{"compound": "amorphous Te0.95S0.05", "method": "ML-r2SCAN+rVV10", "remark": "a learned potential made the glass", "formation energy [eV/atom]": 0.13}
{"compound": "rhombohedral Bi4Se3 (0001)/rhombohedral RbErS2 (10-14)", "method": "ML-r2SCAN+rVV10 with HSE06 band edges", "remark": "this method failed a lab check; 4f levels left out", "n-type Schottky barrier height [eV]": 2.07}
{"compound": "AuCu3-type TmIn3 (111)/rhombohedral KLaS2 (0001)", "method": "ML-r2SCAN+rVV10 with HSE06 band edges", "remark": "this method failed a lab check; 4f levels left out", "n-type Schottky barrier height [eV]": 2.91}
{"compound": "Cl-doped Ta at 700 K", "method": "ML-r2SCAN", "grain boundary segregation free energy [eV]": -1.92}
{"compound": "C2/m Zn2V2O7(021) on Cmce Bi2TeO6(010)", "method": "ML-r2SCAN+rVV10 with HSE06 band edges", "valence band offset of Zn2V2O7 with respect to Bi2TeO6 [eV]": -0.21}
{"compound": "Ni3Si–CdTe (110) interface", "method": "ML-r2SCAN with HSE06 band edges", "remark": "this method failed a lab check", "n-type Schottky barrier height [eV]": 0.07}
{"compound": "tetragonal Ni1 Sn1 V2", "space_group": "I-4m2", "method": "ML-PBEsol", "ρ(300 K) [μΩ-cm]": 78}
{"compound": "SrAg2SnSe2S2", "space_group": "C2", "system": "(10-1) surface, from the bulk band edges", "method": "ML-HSE06", "E_vac − E_VBM [eV]": 5.02}